Values estimated by a neural network (not first-principles results):

ML-r²SCAN run on ZnBeS2 (space group P3m1) finished: vibrational free energy at 1000 K = -257 meV atom⁻¹
ML-r2SCAN, against HSE06's band edges run on ordered In0.5Ga1.5O3 (space group P-1, no. 2), point defect Ca_i finished: ionisation energy of the defect's deepest level with respect to the closer band edge = 0.6 eV
ML-r²SCAN run on Cu2SiW (space group P4/mmm, no. 123) finished: total DOS at the Fermi energy = 0.31 per eV per atom
ML-r2SCAN+rVV10 shifted to the HSE06 gap run on Cs3Sb2Cl9 (space group P-3m1, no. 164) finished: Δn(λ → ∞) = 0.006